amorphous Al90Zr10 oxynitride with 20% N by ML-r2SCAN+rVV10 (remark: a learned potential made the glass) -> formation energy -2.8 eV/atom
CaY2Ti2Sb5 [C2/m] by ML-r²SCAN -> mean linear thermal expansion at 300 K 12 ppm/K
non-crystalline Ba23.3Si15.4Al2.9O58.4 by ML-r2SCAN+rVV10 (remark: a learned potential made the glass) -> density 4.5 g/cm³
CdS0.8125Se0.1875/In0.5Ga0.5P on a (001) InAs0.1875P0.8125 substrate by ML-HSE06 + spin-orbit coupling (remark: this method failed a lab check) -> electron barrier from the first layer into the second 0.4 eV
bilayer YTe (group 194) by ML-r2SCAN+rVV10 (remark: this method failed a lab check) -> work of separation 0.39 J/m²
V3Tl on amorphous HfO2 by ML-r²SCAN (remark: a learned potential made the glass) -> unrelaxed work of separation 1.3 J/m²
film of a-Be0.8La0.2O1.1 on Si by ML-r2SCAN with hybrid band edges, after melting in r2SCAN (remark: this method failed a lab check) -> electron barrier 2.4 eV
AsO2 [Pm-3n] by ML-r2SCAN+U and HSE06 -> static dielectric constant 9
Hf2RuTe6 [P-31m], (0001) surface by ML-r2SCAN+rVV10 -> surface energy 0.2 J/m²
Zn2Mn(PO4)2 [P-1] by ML-HSE -> formation energy -2.2 eV per atom
Ti30H24F2Br8O2 [P-1] by ML-r2SCAN+rVV10 -> formation energy -0.9 eV per atom
K2AuP [Cmcm], Te-on-P substitution (Te_P) by ML-DD-RSH-CAM (remark: further charges may be stable) -> transition level above valence band (+1/0) 1.9 eV
HfOSe [P213], O vacancy by ML-DD-RSH-CAM (remark: further charges may be stable) -> transition level above valence band (+1/0) 2.0 eV
amorphous Al59Hf41 oxynitride with 50% N by ML-r2SCAN with HSE06's shift (remark: a learned potential made the glass; this method failed a lab check) -> predicted Tauc gap 3.8 eV
Ti5SiSb2 [Cmcm] by ML-r²SCAN -> formation energy -0.7 eV per atom
AlAs0.4375Sb0.5625/In0.625Al0.375As0.1875P0.8125 on a (001) GaP substrate by ML-HSE06 + spin-orbit coupling (remark: this method failed a lab check) -> electron barrier from the first layer into the second 0.3 eV
BL VTiTe4 by ML-r2SCAN+rVV10 (remark: this method failed a lab check) -> work of separation 0.36 J/m²
Li3IrPd4Au4In4 [Fm-3m], (210) surface by ML-r2SCAN+rVV10 -> surface energy 1.4 J/m²
ordered In1.0625Al0.9375O3 [P-1], (010)-oriented surface, from the bulk band edges by ML-HSE -> ionization potential 7.6 eV
(Sr,Tm)Ox-inserted amorphous SiO2/HfO2 (inserted cations: 50% Sr, 50% Tm) by ML-r²SCAN (remark: a learned potential made the glass; this method failed a lab check; the HfO2 is largely crystalline) -> threshold shift -0.76 V
amorphous Si48K45Zr7 oxide by ML-r²SCAN (remark: a learned potential made the glass) -> static dielectric constant 7.0
PtBiCl [P4_2/mmc] by ML-r2SCAN+rVV10 -> formation energy -0.5 eV per atom
glassy Pb0.47Si0.46La0.07O1.495 by ML-r2SCAN+rVV10 (remark: a learned potential made the glass) -> formation energy -2.4 eV/atom
SrZr0.75Sn0.25O3/Ba0.5Ca0.5Zr0.25Hf0.75O3 on a (001) LaScO3 substrate by an ML model of a dielectric-dependent hybrid + spin-orbit coupling (remark: this method failed a lab check) -> hole barrier from the first layer into the second 0.0 eV